# ML estimates for materials that may not exist

[ML-r²SCAN+rVV10 with HSE06 band edges] InF3 (0001) [R-3c] with a La10Si8O3 (10-10) [P6/mmm] overlayer (remark: this method failed a lab check): electron barrier = 0.02 eV
[ML-r²SCAN+rVV10 with HSE06 band edges] ZrO2 (100) [P4_2/nmc] with a Cr2AlC (0001) [P6_3/mmc] overlayer (remark: this method failed a lab check): electron barrier = 1.26 eV
[ML-r²SCAN+rVV10 with HSE06 band edges] CaIn2P2 (10-10) [P6_3/mmc] with a Hf5Te4 (100) [I4/m] overlayer (remark: this method failed a lab check): electron barrier = 1.29 eV
[ML-r²SCAN+rVV10 with HSE06 band edges] ZnSnSb2 (110) [I-42d] with a ThIr5 (0001) [P6/mmm] overlayer (remark: this method failed a lab check): electron barrier = 0.23 eV
[ML-r²SCAN+rVV10 with HSE06 band edges] Fm-3m TiN(100) on P42/nmc HgI2(001) (remark: this method failed a lab check): electron barrier = -0.02 eV
[ML-r²SCAN+rVV10 with HSE06 band edges] BaMg2Sb2 (0001) [P-3m1] with a NbB (010) [Cmcm] overlayer (remark: this method failed a lab check): electron barrier = 0.16 eV
[ML-r²SCAN+rVV10 with HSE06 band edges] Na2Te (111) [Fm-3m] with a PrH2 (111) [Fm-3m] overlayer (remark: this method failed a lab check; 4f levels left out): electron barrier = 0.14 eV
[ML-r²SCAN+rVV10 with HSE06 band edges] WSe2 (0001) [P6_3/mmc] with a Nb3B2 (111) [P4/mbm] overlayer (remark: this method failed a lab check): electron barrier = 0.51 eV
[ML-r²SCAN+rVV10 with HSE06 band edges] GeF2 (011) [P2_12_12_1] with a WN (10-12) [P-6m2] overlayer (remark: this method failed a lab check): electron barrier = 2.56 eV
[ML-r²SCAN+rVV10 with HSE06 band edges] CuInS2 (101) [I-42d] with a PtTe (0001) [R-3m] overlayer (remark: this method failed a lab check): electron barrier = 0.38 eV
[ML-r²SCAN+rVV10 with HSE06 band edges] Cu2ZnGeTe4 (001) [I-4] with a TaIr3 (100) [Pm-3m] overlayer (remark: this method failed a lab check): electron barrier = 0.16 eV
[ML-r²SCAN+rVV10 with HSE06 band edges] CaSnO3 (0001) [R-3] with a CoGe (001) [C2/m] overlayer (remark: this method failed a lab check): electron barrier = 0.52 eV
[ML-r²SCAN+rVV10 with HSE06 band edges] GaInN2 (010) [Pmc2_1] [wurtzite (10-10)] with a MnGa (001) [P4/mmm] overlayer (remark: this method failed a lab check): electron barrier = -0.01 eV
[ML-r²SCAN+rVV10 with HSE06 band edges] Rb2PtS2 (011) [Immm] with a V3Si (100) [Pm-3n] overlayer (remark: this method failed a lab check): electron barrier = 0.57 eV
[ML-r²SCAN+rVV10 with HSE06 band edges] P21/c MoO2(010) on F-43m ZnSe(111)B, fit 3 (remark: this method failed a lab check): electron barrier = 1.82 eV
[ML-r²SCAN+rVV10 with HSE06 band edges] P63/mmc Ti2AlN(0001) on R-3m KDyS2(0001) (remark: this method failed a lab check; 4f levels left out): electron barrier = 2.99 eV
[ML-r²SCAN+rVV10 with HSE06 band edges] HgCdTe2 (100) [P-4m2] [zincblende (110)] with a V3Sn (100) [Pm-3n] overlayer (remark: this method failed a lab check): electron barrier = -0.35 eV
[ML-r²SCAN+rVV10 with HSE06 band edges] Cu2CdGeTe4 (001) [I-42m] with a PtCoO2 (01-12) [R-3m] overlayer (remark: this method failed a lab check): electron barrier = 0.26 eV
[ML-r²SCAN+rVV10 with HSE06 band edges] K2HgO2 (110) [I4/mmm] with a Sb (0001) [R-3m] overlayer (remark: this method failed a lab check): electron barrier = 1.37 eV
[ML-r²SCAN+rVV10 with HSE06 band edges] Fm-3m ZrN(100) on P21/c LaTaO4(100) (remark: this method failed a lab check): electron barrier = 0.23 eV
[ML-r²SCAN+rVV10 with HSE06 band edges] Pnnm Zr2Se(110) on C2/c Y2SiO5(20-1) (remark: this method failed a lab check): electron barrier = 1.53 eV
[ML-r²SCAN+rVV10 with HSE06 band edges] GaAs (111)B [F-43m] with a Na (111) [Im-3m] overlayer (remark: this method failed a lab check): electron barrier = 0.69 eV
[ML-r²SCAN+rVV10 with HSE06 band edges] Fm-3m Ag(110) on C2/m MgMoO4(010) (remark: this method failed a lab check): electron barrier = 0.81 eV
[ML-r²SCAN+rVV10 with HSE06 band edges] I4/mcm CuAl2(110) on P-3m1 Li2CeN2(0001) (remark: this method failed a lab check): electron barrier = 0.83 eV
[ML-r²SCAN+rVV10 with HSE06 band edges] AlGaAs2 (100) [P-4m2] [zincblende (110)] with a NbB2 (10-11) [P6/mmm] overlayer (remark: this method failed a lab check): electron barrier = 0.73 eV
[ML-r²SCAN+rVV10 with HSE06 band edges] BaS3 (001) [P-42_1m] with a LaRu2 (100) [Fd-3m] overlayer (remark: this method failed a lab check): electron barrier = 0.51 eV
[ML-r²SCAN+rVV10 with HSE06 band edges] I41md NbAs(103) on I-42d AgInS2(110), fit 4 (remark: this method failed a lab check): electron barrier = 0.16 eV
[ML-r²SCAN+rVV10 with HSE06 band edges] CdP2 (100) [Pna2_1] with a W (111) [Im-3m] overlayer (remark: this method failed a lab check): electron barrier = 0.92 eV
[ML-r²SCAN+rVV10 with HSE06 band edges] Pm-3m NdB6(111) on Fm-3m CaO(100) (remark: this method failed a lab check; 4f levels left out): electron barrier = 1.95 eV
[ML-r²SCAN+rVV10 with HSE06 band edges] SrO (100) [Fm-3m] with a Ti2O3 (01-12) [R-3c] overlayer (remark: this method failed a lab check): electron barrier = 0.54 eV
[ML-r²SCAN+rVV10 with HSE06 band edges] Pm-3m BaNbO3(100) on P-4m2 AlInP2(100) [zincblende (110)] (remark: this method failed a lab check): electron barrier = 0.88 eV
[ML-r²SCAN+rVV10 with HSE06 band edges] Fd-3m TiW(110) [bcc (110)] on R-3m NaInSe2(10-14) (remark: this method failed a lab check): electron barrier = -0.13 eV